compound; space group; case; theory; remark; result
amorphous Zr40S36Na18Hf6 oxynitride with 16% N; -; -; ML-r2SCAN+rVV10; a learned potential made the glass; modulus of elasticity in tension 76 GPa
Ba1 Be1 S2; P4/nmm; -; ML-HSE; -; average electron effective mass 0.4 m_0
melt-quenched amorphous (Al2O3)0.325(BaO)0.318(TiO2)0.278(SiO2)0.079; -; -; ML-r2SCAN+rVV10; a learned potential made the glass; mass density 3.8 g/cm^3
1L Sb2Te3/ZrTe2; -; -; ML-r2SCAN+rVV10; -; energy per unit area to separate the interface into unrelaxed slabs 0.3 J m-2
interface between AgMg(110) and TiSi-terminated Ti5Si3(10−11) (Mn5Si3 structure); -; -; ML-r2SCAN+rVV10; this method failed a lab check; work of interfacial separation per unit area 2.2 J m-2
Ag2 F6 Li1 Ra1; I4/mmm; -; ML-HSE; -; estimated E_gap 0.1 eV
In1 S1; R-3m; Vac_{S}; ML-r2SCAN+rVV10 with HSE06 band edges; further charges may be stable; (0/−) acceptor level above the valence band 1.5 eV
As4 Ga4 S1 Zn1; R3m; Gd_{Zn}; ML-HSE; "further charges may be stable; 4f levels left out"; (+/0) donor level above the valence band 1.4 eV
R-3m Ba3V2O8(0001) on P-3m1 SrZn2As2(0001); -; -; ML-r2SCAN+rVV10 with HSE06 band edges; -; VBO (film relative to the substrate) -3.4 eV
InAs; P63mc; interstitial Mg; an ML model of the study of a defect (r2SCAN+rVV10, against HSE06's band edges); further charges may be stable; mid-gap defect formation energy in the most favourable chemical-potential limit 0.6 eV
I41md TaAs(001) on Cmcm Ta3N5(110); -; -; ML-r2SCAN+rVV10 with HSE06 band edges; this method failed a lab check; Schottky barrier to the conduction band 0.3 eV
Fe1 N3 Sr3; P63/m; -; ML-PBEsol with spin–orbit coupling; -; intrinsic resistivity at 300 K 148 μΩ-cm
CaMn2Al2; I4/mmm; -; ML-r²SCAN; -; heat of formation -0.2 eV atom⁻¹
melt-quenched amorphous (HfO2)0.795(Ta2O5)0.181(Al2O3)0.024; -; -; ML-r2SCAN with HSE06's shift; "a learned potential made the glass; this method failed a lab check"; estimated Tauc gap energy ET 4.9 eV
SmSc₇O₁₂; C2/c; single Sm ↔ Sc site swap, charge: 0; ML-r²SCAN; -; energy required to interchange two atoms on nearby lattice sites 0.5 eV
Ag5 Ge1 Hf3; Cmcm; (331) slab; ML-r²SCAN; -; WF 4.2 eV
Zr2InGe; P4/mmm; (102) surface; ML-r²SCAN; -; WF 4.1 eV
C20H16Br2CuN8O8; P-1; -; ML-r2SCAN+rVV10; -; estimated E_gap 1.6 eV
amorphous Al72Hf28 oxide; -; -; ML-r2SCAN with HSE06's shift; "a learned potential made the glass; this method failed a lab check"; estimated Tauc gap energy ET 5.9 eV
melt-quenched amorphous As15N30Te6Se49 (at.%); -; -; ML-r2SCAN with HSE06's shift; "a learned potential made the glass; this method failed a lab check"; estimated Tauc gap energy ET 1.6 eV
Mo3S4/Si(001) contact, with Li segregated at the interface; -; -; ML-r²SCAN; -; interface energy 0.6 J m-2
amorphous Si46Al26Sc19Y9 oxynitride with 6% N; -; -; an ML model of a learned potential; -; mass density 3.0 g/cm^3
Ce1 Ge3 O8; R-3m; -; ML-r²SCAN; -; K0 188 GPa
SrAl4O7; Pmn21; neutral Sr vacancy, Sr-rich; ML-r²SCAN; -; E_form 11.2 eV